Calculated results with some random noise added

At the approximate HSE06 level, the O_N–H_i center in h-boron nitride in P63/mmc, No. 194 shows a (0/+1) CTL below the CBM of 4.69 eV.

According to approximate HSE06, F on O's site next to Si on Hf's site in HfZrO4 in Pc (an ordered alloy) has a (−1/+1) CTL below the CBM of 0.72 eV.

At the approximate HSE06 level, the Vac_S defect in molybdenite (molybdenum(IV) sulfide) in P63/mmc, No. 194 shows a (−1/0) CTL below the CBM of 0.79 eV.

According to approximate HSE06, Ca on Ga's site next to P on N's site in wurtzite GaN in P63mc (remark: Ca_Ga–P_N(+5) can rearrange into a lower defect; Ca_Ga–P_N(+5) may not be converged; Ca_Ga–P_N can rearrange into a lower defect) has a (+1/+5) CTL below the CBM of 2.85 eV.

At the approximate HSE06 level, interstitial C next to interstitial C in C in Fd-3m shows a (0/+1) CTL below the CBM of 5.1 eV.

According to approximate HSE06, the Ba_Hf–Nb_Hf center in monoclinic hafnium dioxide (remark: the host may rearrange around Ba_Hf–Nb_Hf(+2); a lower state of Ba_Hf–Nb_Hf(+2) may be missing; the host may rearrange around Ba_Hf–Nb_Hf(+1)) has a (+1/+2) CTL below the CBM of 4.91 eV.

At the approximate HSE06 level, F on O's site next to a vacancy of O in cubic Y2O3 in Ia-3 (remark: at or just beyond a band edge in HSE06) shows a (−3/−2) CTL below the CBM of 0.5 eV.

According to approximate HSE06, the S_N–Vac_N center in aluminium nitride has a (−2/−1) CTL below the CBM of 0.61 eV.

According to approximate HSE06, the F_O–F_i center in indium gallium zinc oxide in P2/m, No. 10 (alloy in an ordered configuration) has a (0/+1) CTL below the CBM of 2.8 eV.

According to approximate HSE06, the Ca_La–Mg_Al center in rhombohedral lanthanum aluminum oxide has a (−2/0) CTL below the CBM of 4.63 eV.

At the approximate HSE06 level, the Be_Ga–O_As center in gallium(III) arsenide (remark: the host may rearrange around Be_Ga–O_As(-2)) shows a (−2/0) CTL below the CBM of 0.02 eV.

According to approximate HSE06, N on O's site next to Zn on Ga's site in β-Ga2O3 in C2/m has a (−2/−1) CTL below the CBM of 1.04 eV.

According to approximate HSE06, the Al_Si–Sn_Si center in elemental silicon (remark: Al_Si–Sn_Si(+1) may not be converged; Al_Si–Sn_Si(0) may not be converged; at or just beyond a band edge in HSE06) has a (0/+1) CTL below the CBM of 1.81 eV.

At the approximate HSE06 level, the Zn_Sn–Zn_Sn center in tetragonal rutile stannic oxide (remark: the host may rearrange around Zn_Sn–Zn_Sn(0); the host may rearrange around Zn_Sn–Zn_Sn(-1)) shows a (−1/0) CTL below the CBM of 0.82 eV.

At the approximate HSE06 level, the F_O defect in sinoite (disilicon dinitride oxide) shows a (−1/+1) CTL below the CBM of 3.22 eV.

According to approximate HSE06, N on S's site next to N on S's site in 2H-WS2 in P63/mmc (remark: N_S–N_S(-1) has its parts in two layers; N_S–N_S(-2) has its parts in two layers) has a (−2/−1) CTL below the CBM of 0.98 eV.